ML-r2SCAN+rVV10 gives hexagonal FrZnAs (space group P63/mmc) a D_calc of 6.47 g/cm3.